Rough figures, taken from calculations and perturbed at random.

If you need the electron barrier height for ScRh3 on c-BN(001) (remark: this method failed its lab check), approximate r2SCAN with HSE06 band edges gives about 3.67 eV.
Here the ideal work of separation with unrelaxed surfaces for Re3Ga/amorphous HfO2 (remark: a learned potential made the glass) is given by approximate r2SCAN as 1.21 J/m².
Question: For the Cl_O–La_Al center in α-Al2O3 (R-3c), what is the (+2/+1) thermodynamic transition level above the valence band edge in approximate r2SCAN? Answer: about -0.32 eV.
Within the approximate HSE06 approximation, the migration energy (Em) for three-dimensional transport for F migration by the vacancy mechanism in BN (F-43m, zinc-blende, on N's site, paired with a vacancy of N, charge +3) (remark: The guest and the vacancy have formal charges of one sign, so they may repel, and be kept together only by the definition) takes the value 5.91 eV.
According to approximate r2SCAN (VASP, relaxed, k points: 4), the electron Schottky barrier shift ΔφBn for B for Si in plane 1 (site 1, with 1 Ti, 1 Ge and 3 Si as neighbours) at a contact of amorphous Ti0.50(Si,Ge)0.50 on Si0.5Ge0.5, sample 18 equals about 0.2 eV.
In the case of Ni(001) on SrF2(111) (fluorite structure) (remark: this method failed a lab check: a work of adhesion's change between two substrates), the W_sep from approximate r2SCAN+rVV10 is 0.63 J/m².
Applied to W migration by the interstitial mechanism in ZrSiO4 (I41/amd, zircon-type, charge +2, unpaired electrons: 2) (remark: If the spin changes on the way, to 0 unpaired electrons, the barrier in r2SCAN could be as low as 0.99 eV; If the spin changes on the way, to 0 unpaired electrons, the barrier in HSE06 could be as low as 1.05 eV), approximate r2SCAN gives the migration barrier Em in the [0 0 1] direction as about 1.1 eV.
For a system consisting of Al on Si's site next to Si on Hf's site in HfSiO4 (I41/amd) (remark: Al_Si–Si_Hf can rearrange into a lower defect), the approximate HSE06 Eb ((Al_Si-Si_Hf)^0 from Al_Si^0 + Si_Hf^0, positive if bound) is 1.05 eV.
Estimated segregation energy relative to the bulk for Sb_Ge at the a-Ti0.50(Si,Ge)0.50/Si0.5Ge0.5 contact (plane 4, site 3, 1 Ge + 3 Si neighbours, sample 6) (approximate r2SCAN (VASP, relaxed)): about -0.83 eV.
Turning to Se replacing Ge in layer 3 at an amorphous Ti0.62(Si,Ge)0.38 contact to Si0.5Ge0.5 (sample 3, site 3, nearest neighbours: 1 Ti, 1 Ge, 2 Si), the approximate r2SCAN (VASP, relaxed) electron Schottky barrier shift ΔφBn amounts to -0.37 eV.
Based on approximate r2SCAN, the ΔE (substituting for P in In0.5Al0.5P atomic layer 2, relative to the main interface site) for As incorporated on the P sublattice at the In0.5Al0.5P-on-In0.5Ga0.5P(001) interface (1.55×10¹⁴ atoms/cm²) is estimated at 0.04 eV.
For La on Hf's site next to La on Hf's site in monoclinic HfO2 (P21/c) (remark: the host may rearrange around La_Hf–La_Hf(0)), the Eb (neutral pair from neutral constituents, positive if bound) at the approximate HSE06 level of theory is about 0.87 eV.
Here the energy of segregation from the germanium interior to the interface for Cu_i at the Ge/Si(111) heterointerface (1.95×10¹⁴ atoms/cm²) (remark: another sort of site lies lower) is given by approximate r2SCAN as -0.6 eV.
Checked the approximate r2SCAN+rVV10 with HSE06 band edges CBO (film relative to the substrate) for CsS(010) [Immm] on a C(111) [Fd-3m] substrate and got about -1.71 eV.
What does approximate r2SCAN give for the E_form(vacancy) of Zr migration by the vacancy mechanism in Ag (Fm-3m, fcc, on Ag's site, paired with a vacancy of Ag)? about 0.9 eV.
